Estimates for ideal, clean interfaces

Crystal	Theory	Remark	Work of separation [J/m²]
film of NbB (111) on LaBr3 (11-20)	ML-predicted r2SCAN+rVV10	this method failed a lab check: work of separation	0.78
film of Ni3Se2 (01-12) on Cd (10-10)	ML-predicted r2SCAN+rVV10	-	1.09